Estimates for ideal, clean interfaces

Task: estimate the ML-predicted r2SCAN+rVV10 result for a film of I4₁md TaP(101) on Fm-3m Rh(110).
Answer: work of separation (WoS) 4.6 J m-2

Task: estimate the ML-predicted r2SCAN+rVV10 result for a film of Pm-3m LaPd₃(110) on P31c Ge₃N₄(10-10) (remark: this method failed a lab check: work of separation).
Answer: work of separation (WoS) 3.18 J m-2

Q: What does ML-predicted r2SCAN+rVV10 give for a film of P4₂/mnm GeO₂(101) on R-3c NdAlO₃(0001)?
A: The work of separation (WoS) is 1.47 J m-2.

Q: What does ML-predicted r2SCAN+rVV10 give for a film of Pm-3n Nb₃Te(110) on Pnma Ru₂Si(100)?
A: The work of separation (WoS) is 5.88 J m-2.

Task: estimate the ML-predicted r2SCAN+rVV10 result for a film of P-6m2 MoP(10-11) on P4₂/mnm MgF₂(100) (remark: this method failed a lab check: work of separation).
Answer: work of separation (WoS) 0.63 J m-2

Q: What does ML-predicted r2SCAN+rVV10 give for a film of I4/mmm Pa(110) on I4₁md NbP(001)?
A: The work of separation (WoS) is 4.35 J m-2.

Q: What does ML-predicted r2SCAN+rVV10 give for a film of Pm-3m ZrIr₃(100) on P4₁2₁2 TeO₂(100) (remark: this method failed a lab check: work of separation)?
A: The work of separation (WoS) is 3.13 J m-2.

Q: What does ML-predicted r2SCAN+rVV10 give for the MoSi₂(101) (molybdenum disilicide type)–CuZn(110) interface (remark: this method has passed no lab check, and failed one on pairs that react)?
A: The interfacial cleavage energy is 2.96 J m-2.

Q: What does ML-predicted r2SCAN+rVV10 give for P63/mmc Ti(0001) on R-3m LiCoO2(0001) (remark: this method failed a lab check: work of separation)?
A: The work of separation (WoS) is 2.15 J m-2.

Q: What does ML-predicted r2SCAN+rVV10 give for Fm-3m Ir(100) on Pna21 BiInO3(110) (remark: this method failed a lab check: work of separation)?
A: The work of separation (WoS) is 1.45 J m-2.

Q: What does ML-predicted r2SCAN+rVV10 give for P-3m1 La2O2S(0001) on I4/mmm Ba2HfS4(001)?
A: The work of separation (WoS) is 0.68 J m-2.

Q: What does ML-predicted r2SCAN+rVV10 give for a film of Pnma FeB(001) on P6/mmm SrAg₅(11-21)?
A: The work of separation (WoS) is 2.08 J m-2.

Task: estimate the ML-predicted r2SCAN+rVV10 result for a film of Fm-3m Co₂FeAl(100) on I-42m Cu₂CdSnTe₄(001) (remark: this method failed a lab check: work of separation).
Answer: work of separation (WoS) 2.31 J m-2

Q: What does ML-predicted r2SCAN+rVV10 give for a film of I-42d CuBSe₂(103) on F-43m GaP(110)?
A: The work of separation (WoS) is 0.7 J m-2.

Task: estimate the ML-predicted r2SCAN+rVV10 result for a film of R-3m Bi₃Se₄(0001) on Im-3m Nb(100).
Answer: work of separation (WoS) 3.38 J m-2

Q: What does ML-predicted r2SCAN+rVV10 give for a film of C2/m CuAl(001) on Pbca PdSe₂(001) (remark: this method failed a lab check: work of separation)?
A: The work of separation (WoS) is 1.28 J m-2.

Task: estimate the ML-predicted r2SCAN+rVV10 result for a film of Fd-3m Si(110) on F-43m ZnS(100).
Answer: work of separation (WoS) 1.42 J m-2

Task: estimate the ML-predicted r2SCAN+rVV10 result for P-62m Pd2Si(10-10) on Fm-3m ZrO2(110) (remark: this method failed a lab check: work of separation).
Answer: work of separation (WoS) 1.64 J m-2

Task: estimate the ML-predicted r2SCAN+rVV10 result for a film of P6/mmm LaCu₂(10-10) on Fm-3m PrH₂(110).
Answer: work of separation (WoS) 1.79 J m-2

Task: estimate the ML-predicted r2SCAN+rVV10 result for a film of Cmce Bi₂TeO₆(110) on I-42d ZnCN₂(100).
Answer: work of separation (WoS) 1.14 J m-2

Q: What does ML-predicted r2SCAN+rVV10 give for a film of Pm-3m TiIr₃(110) on I-42d CuGaSe₂(110) (remark: this method failed a lab check: work of separation)?
A: The work of separation (WoS) is 2.71 J m-2.

Task: estimate the ML-predicted r2SCAN+rVV10 result for a film of Fm-3m NaF(100) on Pbcn BiVO₄(010).
Answer: work of separation (WoS) 0.34 J m-2

Task: estimate the ML-predicted r2SCAN+rVV10 result for a film of I4/mmm MoSi₂(001) on Immm K₂PtS₂(001) (remark: this method failed a lab check: work of separation).
Answer: work of separation (WoS) 0.36 J m-2

Q: What does ML-predicted r2SCAN+rVV10 give for P63/mmc Hf(0001) on I4/m Ba2CaWO6(101) (remark: this method failed a lab check: work of separation)?
A: The work of separation (WoS) is 1.62 J m-2.